Values estimated by a neural network

ML-HSE06 with spin–orbit coupling predicts that Ga₀.₆₈₇₅In₀.₃₁₂₅P/Ga₀.₁₂₅Al₀.₈₇₅As (substrate: GaAs(001)) (remark: this method failed a lab check) has a VBO (In₀.₃₁₂₅Ga₀.₆₈₇₅P relative to Al₀.₈₇₅Ga₀.₁₂₅As) of 0.08 eV.

ML-HSE06 with spin–orbit coupling gives In0.125Ga0.875Sb/In0.125Al0.875As0.4375Sb0.5625 on In0.75Ga0.25As(001) (remark: this method failed a lab check) a VBO (In₀.₁₂₅Ga₀.₈₇₅Sb relative to In₀.₁₂₅Al₀.₈₇₅As₀.₄₃₇₅Sb₀.₅₆₂₅) of 0.79 eV.